{"compound": "RuMnF6", "space_group": "R-3m, no. 166", "method": "ML-r2SCAN+U", "longitudinal sound velocity [km/s]": 4.16}
{"compound": "K2Gd3YCl8", "space_group": "P-1, no. 2", "method": "ML-DFT (r2SCAN)", "longitudinal sound velocity [km/s]": 3.20}
{"compound": "C13H10ClNO", "space_group": "P-1, no. 2", "method": "ML-r2SCAN+rVV10", "longitudinal sound velocity [km/s]": 3.69}
{"compound": "Al9Fe2Ni6Ir3Pd4", "space_group": "P4/mmm", "method": "ML-DFT (r2SCAN)", "longitudinal sound velocity [km/s]": 5.55}